Surrogate-model predictions

{"compound": "HfZrO4", "space_group": "Pc", "system": "Fe on Hf's site next to Sb on Hf's site, an ordered alloy", "method": "ML-predicted HSE06 hybrid DFT", "binding energy (positive if they attract) (Fe_Hf(-3) + Sb_Hf(-1) → Fe_Hf–Sb_Hf(-4)) [eV]": -0.15}